Properties predicted by machine learning for real and hypothetical materials

We ran ML-HSE06+SOC on Zn0.25Cd0.75Se0.3125Te0.6875/Hg0.375Cd0.625Se0.5625Te0.4375 on CdTe(001) (remark: this method failed a lab check) and found that its hole barrier from the first layer into the second is -0.03 eV.
When the junction between AlxGa1−xSb (x = 0.1875) and In0.625Ga0.375As0.375P0.625, (001) orientation, at the in-plane lattice constant of GaSb is calculated with ML-HSE06+SOC (remark: this method failed a lab check), the hole barrier from the first layer into the second is 0.47 eV.
When the junction between AlAs1−xPx (x = 0.1875) and ZnxCd1−xS (x = 0.75), (110) orientation, at the in-plane lattice constant of Ge is calculated with ML-HSE06+SOC (remark: this method failed a lab check), the hole barrier from the first layer into the second is 1.02 eV.
We ran ML-HSE06+SOC on In0.25Ga0.75As0.3125Sb0.6875/Al0.75Ga0.25Sb on InP(001) (remark: this method failed a lab check) and found that its hole barrier from the first layer into the second is 0.16 eV.
We ran ML-HSE06+SOC on the junction between GaAs1−xSbx (x = 0.3125) and In0.0625Al0.1875Ga0.75As0.875Sb0.125, (110) orientation, at the in-plane lattice constant of Ge (remark: this method failed a lab check) and found that its hole barrier from the first layer into the second is 0.33 eV.
We ran ML-HSE06+SOC on GaP0.6875Sb0.3125/Si0.875Ge0.125 on Ge(001) (remark: this method failed a lab check) and found that its hole barrier from the first layer into the second is 0.15 eV.
We ran ML-HSE06+SOC on the junction between InAs and Si0.0625Ge0.875Sn0.0625, (110) orientation, at the in-plane lattice constant of GaAs (remark: this method failed a lab check) and found that its hole barrier from the first layer into the second is -0.23 eV.
We ran ML-HSE06+SOC on the junction between Ge1−xSnx (x = 0.125) and Si1−xGex (x = 0.0625), (001) orientation, at the in-plane lattice constant of Si (remark: this method failed a lab check) and found that its hole barrier from the first layer into the second is 1.25 eV.